Neural-network predictions for real and hypothetical materials (not simulated directly)

According to ML-HSE06, Ca4GeBr4 (space group C2/m) has an estimated band gap Eg of 1.18 eV.

At the ML-HSE06 level, Mg2Hf7YbC14 (space group Pnma) shows an estimated band gap Eg of 0.00 eV.

At the ML-HSE06 level, Tc4CuFe3I18F6 (space group P4_2/mcm) shows an estimated band gap Eg of 0.94 eV.

According to ML-HSE06, RhCoMgO4 (space group P4_122) has an estimated band gap Eg of 2.40 eV.

According to ML-HSE06, ThIn3GaC4 (space group I4/m) has an estimated band gap Eg of 0.15 eV.

At the ML-DD-r²SCANH with spin-orbit coupling level, HfBa3O5 (space group P4/ncc) shows an estimated band gap Eg of 5.63 eV.

According to ML-HSE06, Tb2CoGe2 (space group C2/m) (remark: 4f levels left out) has an estimated band gap Eg of 0.00 eV.

According to ML-HSE06, Ca2CdN2 (space group I4/mmm) has an estimated band gap Eg of 0.94 eV.

According to ML-HSEsol, CaGaICl4 (space group Imma) has an estimated band gap Eg of 3.01 eV.

At the ML-HSE06 level, C6H6NO8PrS (space group P-1) (remark: 4f levels left out) shows an estimated band gap Eg of 4.24 eV.

At the ML-HSE06 level, K3Th2Ga9Co2Ir3 (space group P3m1) shows an estimated band gap Eg of 0.00 eV.

At the ML-HSE06+D3 level, germanium disulfide (GeS2) (space group P2_1/c) shows an estimated band gap Eg of 3.54 eV.

According to ML-DD-r²SCANH with spin-orbit coupling, RhCoCdO4 (space group P4_122) has an estimated band gap Eg of 2.34 eV.

At the ML-HSEsol level, BiErRb2O4 (space group R3) (remark: 4f levels left out) shows an estimated band gap Eg of 4.00 eV.

According to ML-HSE06, AlMgPTe (space group Pna2_1) has an estimated band gap Eg of 2.84 eV.

According to ML-HSE06, Rb2CeYSe4 (space group P2/m) has an estimated band gap Eg of 2.84 eV.